At the ML-r2SCAN+rVV10 shifted to the HSE06 gap level, LiBiI2Br2 [P-3] shows an efficiency of an ideal solar cell 0.5 μm thick by direct absorption of 3.7 %.

According to ML-r2SCAN+U shifted to the HSE06 gap, LiFeTiF6 (lithium iron titanium fluoride) [P321, #150] has an efficiency of an ideal solar cell 0.5 μm thick by direct absorption of 1.1 %.

According to ML-r2SCAN+rVV10 shifted to the HSE06 gap, F8O5Sc2Te3 [Pca2_1, #29] has an efficiency of an ideal solar cell 0.5 μm thick by direct absorption of 0.0 %.

According to ML-r2SCAN+U shifted to the HSE06 gap, SrBiCoO4 (strontium bismuth cobalt oxide) [P-1, #2] has an efficiency of an ideal solar cell 0.5 μm thick by direct absorption of 1.7 %.

At the ML-r2SCAN shifted to the HSE06 gap level, YTeF [P-6m2] shows an efficiency of an ideal solar cell 0.5 μm thick by direct absorption of 21.9 %.

According to ML-r2SCAN+rVV10 shifted to the HSE06 gap, Rb2LaBr5 (rubidium lanthanum bromide) [I4mm, #107] has an efficiency of an ideal solar cell 0.5 μm thick by direct absorption of 0.0 %.

According to ML-r2SCAN shifted to the HSE06 gap + SOC, AsAtCaO2 [Cmcm, #63] has an efficiency of an ideal solar cell 0.5 μm thick by direct absorption of 3.5 %.

At the ML-r2SCAN+U shifted to the HSE06 gap level, ZnMoF6 [R-3] shows an efficiency of an ideal solar cell 0.5 μm thick by direct absorption of 1.6 %.

According to ML-r2SCAN shifted to the HSE06 gap, Cu3BeO4 (copper beryllium oxide) [Cmmm, #65] has an efficiency of an ideal solar cell 0.5 μm thick by direct absorption of 2.4 %.

At the ML-r2SCAN+rVV10 shifted to the HSE06 gap level, Sr8Sb5Cl [I-4] shows an efficiency of an ideal solar cell 0.5 μm thick by direct absorption of 26.1 %.

According to ML-r2SCAN shifted to the HSE06 gap, SnSc3O6 (tin scandium oxide) [R-3, #148] has an efficiency of an ideal solar cell 0.5 μm thick by direct absorption of 1.0 %.

At the ML-r2SCAN+rVV10 shifted to the HSE06 gap level, YbBr2 (ytterbium bromide) [Pbcn, #60] shows an efficiency of an ideal solar cell 0.5 μm thick by direct absorption of 1.8 %.

At the ML-r2SCAN shifted to the HSE06 gap level, CN4Th2 [I4/mmm, #139] shows an efficiency of an ideal solar cell 0.5 μm thick by direct absorption of 2.8 %.

According to ML-r2SCAN shifted to the HSE06 gap, KVO2 (potassium vanadium oxide) [P6_3/mmc, #194] has an efficiency of an ideal solar cell 0.5 μm thick by direct absorption of 11.3 %.

According to ML-r2SCAN shifted to the HSE06 gap, AsCl2O5Pr3 [Cc, #9] has an efficiency of an ideal solar cell 0.5 μm thick by direct absorption of 0.0 %.

According to ML-r2SCAN+rVV10 shifted to the HSE06 gap, BrH9N4OSSb10 [P-1, #2] has an efficiency of an ideal solar cell 0.5 μm thick by direct absorption of 19.3 %.

According to ML-r2SCAN shifted to the HSE06 gap + SOC, Ge3BiAt7Au [P1] has an efficiency of an ideal solar cell 0.5 μm thick by direct absorption of 19.3 %.

At the ML-r2SCAN+rVV10 shifted to the HSE06 gap level, Na2ZrCl6 (sodium zirconium chloride) [Fm-3m, #225] shows an efficiency of an ideal solar cell 0.5 μm thick by direct absorption of 0.0 %.

According to ML-r2SCAN+U shifted to the HSE06 gap, RbBaCoF6 (rubidium barium cobalt fluoride) [Imma, #74] has an efficiency of an ideal solar cell 0.5 μm thick by direct absorption of 0.1 %.

According to ML-r2SCAN+rVV10 shifted to the HSE06 gap, C12H16FGeO4 [P-1, #2] has an efficiency of an ideal solar cell 0.5 μm thick by direct absorption of 0.1 %.

According to ML-r2SCAN+rVV10 shifted to the HSE06 gap, GdK2P2S6Te2Tl3 [Cm, #8] has an efficiency of an ideal solar cell 0.5 μm thick by direct absorption of 15.6 %.

At the ML-r2SCAN shifted to the HSE06 gap level, CCuF2O3Sn [P6_3/m, #176] shows an efficiency of an ideal solar cell 0.5 μm thick by direct absorption of 1.6 %.

At the ML-r2SCAN+rVV10 shifted to the HSE06 gap level, K2Se2 (potassium selenide) [P-62m, #189] shows an efficiency of an ideal solar cell 0.5 μm thick by direct absorption of 4.5 %.

At the ML-r2SCAN shifted to the HSE06 gap level, La3NbO7 (lanthanum niobium oxide) [Cmcm, #63] shows an efficiency of an ideal solar cell 0.5 μm thick by direct absorption of 0.0 %.

According to ML-r2SCAN+rVV10 shifted to the HSE06 gap, Li3C18Br5F10 [P21/c] has an efficiency of an ideal solar cell 0.5 μm thick by direct absorption of 0.9 %.

At the ML-r2SCAN shifted to the HSE06 gap level, CdZn3(BO3)2F2 [P-3] shows an efficiency of an ideal solar cell 0.5 μm thick by direct absorption of 0.1 %.

At the ML-r2SCAN shifted to the HSE06 gap level, ClCu2Mg6N3 [I-43m, #217] shows an efficiency of an ideal solar cell 0.5 μm thick by direct absorption of 24.0 %.

At the ML-r2SCAN+U+rVV10 shifted to the HSE06 gap level, Br6GeV2 [C2/m, #12] shows an efficiency of an ideal solar cell 0.5 μm thick by direct absorption of 2.2 %.

At the ML-r2SCAN+U+rVV10 shifted to the HSE06 gap level, Li2ErCuBr6 (lithium erbium copper bromide) [C2, #5] shows an efficiency of an ideal solar cell 0.5 μm thick by direct absorption of 0.0 %.

According to ML-r2SCAN+rVV10 shifted to the HSE06 gap, H6Mn2O6Se2Zn [Cc, #9] has an efficiency of an ideal solar cell 0.5 μm thick by direct absorption of 0.0 %.

According to ML-r2SCAN shifted to the HSE06 gap, Ag3BiMg2O6 [R-3c] has an efficiency of an ideal solar cell 0.5 μm thick by direct absorption of 13.5 %.

According to ML-r2SCAN+U shifted to the HSE06 gap, Ba4Co6F19 [C2] has an efficiency of an ideal solar cell 0.5 μm thick by direct absorption of 1.5 %.